According to ML-r2SCAN+rVV10, C24H23PbO5S in P1 has a VB1–VB2 splitting of 0.40 eV.
According to ML-r2SCAN+rVV10, C4H2Cl2N2S in P2_1/c has a VB1–VB2 splitting of 0.00 eV.
At the ML-r²SCAN level, Pb9I4Br12Cl2O18 in P-1 shows a VB1–VB2 splitting of 0.01 eV.
At the ML-r2SCAN+rVV10 level, Cs3AsSe3 in P2_13 shows a VB1–VB2 splitting of 0.00 eV.
At the ML-r²SCAN level, AuFr2H6 in C2/m shows a VB1–VB2 splitting of 0.82 eV.
At the ML-r²SCAN level, GaCa2NaF8 in Cmmm shows a VB1–VB2 splitting of 0.01 eV.
According to ML-r²SCAN, Ca6N3H2Cl in P-3m1 has a VB1–VB2 splitting of 0.00 eV.
At the ML-r²SCAN level, K2TeIBr5 in P2_1/m shows a VB1–VB2 splitting of 0.02 eV.
At the ML-r²SCAN level, AlInY2O6 in C2/c shows a VB1–VB2 splitting of 0.15 eV.
According to ML-r²SCAN, K4AcGa2P5O19 in Cc has a VB1–VB2 splitting of 0.00 eV.
According to ML-r²SCAN, TiV2SiSb2O14 in R3m has a VB1–VB2 splitting of 0.00 eV.
At the ML-r²SCAN level, HgNa4Si2S7 in P2_1/m shows a VB1–VB2 splitting of 0.01 eV.
At the ML-r²SCAN level, Al2CaGeO6 in P2_1/c shows a VB1–VB2 splitting of 0.01 eV.
At the ML-r2SCAN+rVV10 level, C12H8SnN2S5 in P-1 shows a VB1–VB2 splitting of 0.05 eV.
At the ML-r²SCAN level, NbLa3O7 in P-1 shows a VB1–VB2 splitting of 0.01 eV.
According to ML-r2SCAN+rVV10, GeF2 in P2_12_12_1 has a VB1–VB2 splitting of 0.05 eV.